Surrogate-model predictions

| Compound | Functional | Remark | Work of separation [J/m²] |
|---|---|---|---|
| cesium(110) [Im-3m] with a Nb3Si(100) [P42/n] overlayer | ML-predicted r²SCAN+rVV10 | - | 0.79 |
| tantalum oxynitride (100) [P21/c] with a potassium iodide (100) [Fm-3m] overlayer | ML-predicted r²SCAN+rVV10 | - | 0.61 |
| R-3m PtTe(0001) on Cmcm Pd3Te2(110) | ML-predicted r²SCAN+rVV10 | - | 0.98 |
| Pm-3m HoTl(110) on C2221 Y3TaO7(100) | ML-predicted r²SCAN+rVV10 | this method failed a lab check: work of separation | 1.8 |